Rough figures, taken from calculations and perturbed at random

We ran approximate HSE06 on substitutional Pd on the Si sublattice in diamond cubic Si (space group Fd-3m) and found that its charge transition level (+1/0) below the conduction band minimum is 0.28 eV. We ran approximate HSE06 on a nearest-neighbor pair of a missing O atom and Sc in place of one Hf atom in HfZrO4 (space group Pc) (an ordered alloy) and found that its charge transition level (-1/-2) below the conduction band minimum is 0.05 eV. We ran approximate HSE06 on Hf on Al's site next to Ti on Al's site in w-AlN and found that its +2/+1 thermodynamic level below the CBM is 3.31 eV. When a single Si atom replacing Sc adjacent to a single Zr atom replacing Sc in cubic Sc2O3 is calculated with approximate HSE06, the transition level below conduction band (-1/-2) is 0.18 eV. We ran approximate HSE06 on an Al atom occupying a Si site in β-Si3N4 and found that its transition level below conduction band (0/-1) is 5.05 eV. When Li substituting for Ga next to a S atom occupying an O site in β-Ga2O3 is calculated with approximate HSE06 (remark: Li_Ga–S_O(+4) has rearranged away from the named sites), the +4/+2 level below the conduction band minimum is 2.04 eV. We ran approximate HSE06 on a complex of a single Si atom replacing B and the Mg_B substitutional defect at nearest-neighbour separation in h-BN (space group P63/mmc) and found that its transition level below conduction band (+2/+1) is 5.44 eV. When a single In atom replacing Ga adjacent to Li substituting for Ga in wurtzite GaN (space group P63mc) is calculated with approximate HSE06, the depth of the -1/-2 level below the CBM is 2.17 eV. We ran approximate HSE06 on Li on Zn's site next to Sn on Zn's site in wurtzite ZnO (remark: at or just beyond a band edge in HSE06) and found that its +1/0 transition level relative to the CBM (downward) is 0.01 eV. When a carbon vacancy beside silicon substituting for carbon in 4H-SiC is calculated with approximate HSE06 (remark: Si_C–v_C can rearrange into a lower defect), the +2/+1 transition level relative to the CBM (downward) is 1.81 eV. When one Ge atom in place of a host Si atom next to substitutional S on the O site in alpha-quartz SiO2 (space group P3221) is calculated with approximate HSE06 (remark: the host may rearrange around Ge_Si–S_O(-2)), the -1/-2 transition level relative to the CBM (downward) is 0.75 eV. We ran approximate HSE06 on the nearest-neighbour configuration of the H interstitial and the As vacancy in cubic BAs (space group F-43m) (remark: v_As–H_i(0) can rearrange into a lower defect; v_As–H_i(-1) can rearrange into a lower defect; v_As–H_i can rearrange into a lower defect) and found that its energy of the 0/-1 transition below the conduction band bottom is 0.84 eV. We ran approximate HSE06 on a V_Hf vacancy next to an O vacancy in ferroelectric orthorhombic HfO2 (remark: the host may rearrange around v_Hf–v_O(+1); the host may rearrange around v_Hf–v_O(0)) and found that its +1/0 level below the conduction band minimum is 4.54 eV. When N on O's site next to a vacancy of Al in alpha-Al2O3 (space group R-3c) is calculated with approximate HSE06 (remark: N_O–v_Al(+2) can rearrange into a lower defect; N_O–v_Al can rearrange into a lower defect), the depth of the +4/+2 level below the CBM is 6.98 eV.